ML-r2SCAN gives the (111) surface of NiIr3 in Pm-3m an adsorption energy of H2O by r2SCAN of -0.60 eV.